compound, space group, case, functional, result
CuInCr2O8 (copper indium chromium oxide), C2/c, -, ML-r²SCAN, effective mass (holes) 3.5 m_e
RbY5S8 (rubidium yttrium sulfide), Cm, -, "ML-HSE06 with spin-orbit coupling where it matters, averaged at 300 K, over all directions", avg. mh* at the HSE06 level 1.31 m_e
MnPdTeO6, P312, -, ML-r2SCAN+U, effective mass (holes) 4.6 m_e
Sm2MgSiO6, P2_1/c, -, ML-r²SCAN, effective mass (holes) 2.66 m_e
La2Pa2O7 (lanthanum protactinium oxide), Fd-3m, -, ML-r²SCAN, effective mass (holes) 5.7 m_e
SrSc2SiO6, P-1, -, ML-r²SCAN, effective mass (holes) 4.0 m_e
MgSbF5, Cmcm, -, ML-r2SCAN+rVV10, effective mass (holes) 3.4 m_e
Sr2B4Se13, P2_1/c, -, ML-r²SCAN, effective mass (holes) 2.20 m_e
Ba2OsO(AsO4)2, C2/c, -, ML-r2SCAN+U, effective mass (holes) 9.2 m_e
CeMn4Nb3Bi3PO20, R3, -, ML-r2SCAN+U, effective mass (holes) 14.6 m_e
YPaZr2O8 (yttrium protactinium zirconium oxide), I-4, -, ML-r²SCAN, effective mass (holes) 2.29 m_e
NiCo2(TaO4)2, P-1, -, ML-r2SCAN+U, effective mass (holes) 8.2 m_e
CsSO2(PO4), Fddd, -, ML-r²SCAN, effective mass (holes) 19.4 m_e
rubidium astatide, Pm-3m, -, ML-r2SCAN+rVV10, effective mass (holes) 0.96 m_e
monoclinic praseodymium dititanate, -, -, ML-r²SCAN, effective mass (holes) 4.8 m_e
SrGe(SO4)2, R-3, -, ML-r²SCAN, effective mass (holes) 2.98 m_e
Ag2Ca(SO4)2, P-1, -, ML-r²SCAN, effective mass (holes) 4.7 m_e
La4H20RuS4N18O8, R3m, -, ML-r2SCAN+rVV10, effective mass (holes) 12.9 m_e
K4GdIF12, P1, -, ML-r²SCAN, effective mass (holes) 24.9 m_e
CrMoPF11, P-1, -, ML-r2SCAN+U, effective mass (holes) 31.9 m_e
CaBiVO5 (calcium bismuth vanadium oxide), P-1, -, ML-r²SCAN, effective mass (holes) 2.36 m_e
ZnB12H12, C2/c, -, ML-r²SCAN, effective mass (holes) 4.0 m_e
Cr4O(AsO4)2, P2_1/c, -, ML-r2SCAN+U, effective mass (holes) 24.2 m_e
ordered CaHg0.5Cd0.5Mo2O8, P2_1/c, -, ML-r2SCAN+rVV10, effective mass (holes) 5.4 m_e
ScBS3, Pnma, carriers: both, "ML-HSE06 with spin-orbit coupling where it matters, averaged at 300 K, over all directions", avg. mh* at the HSE06 level 1.15 m_e
Sr2CaMgZnCdP4, P-1, -, ML-r²SCAN, effective mass (holes) 0.61 m_e
As2SeS2, P21/c, -, ML-r2SCAN+rVV10, effective mass (holes) 1.02 m_e
Cd2HgGeCl6O2, P-3m1, -, ML-r2SCAN+rVV10, effective mass (holes) 3.6 m_e
K5CoH8 (potassium cobalt hydride), Cmmm, -, ML-r²SCAN, effective mass (holes) 39 m_e
lutetium orthoborate, P6_3/m, -, ML-r²SCAN, effective mass (holes) 2.50 m_e
C16H18N2Co, P-1, -, ML-r2SCAN+rVV10, effective mass (holes) 16.2 m_e
Na2PtS2 (sodium platinum sulfide), Cmc2_1, -, ML-r²SCAN, effective mass (holes) 1.76 m_e